A fitted model's guesses for materials that may not exist (not calculations).

[ML-r²SCANh] GeNbO4 (space group P21/c): formation energy = -2.33 eV/atom
[ML-r²SCAN+rVV10] MgCu2-type YPt2(100)/monoclinic As2S3(010) interface (remark: this method failed a lab check): work of separation = 2.30 J/m²
[ML-r2SCAN] Au5Ga2Bi2 intermetallic (space group P-1): formation energy = -0.04 eV/atom
[ML-HSE06] sodium manganese dioxide (space group C2/m): predicted band gap = 3.49 eV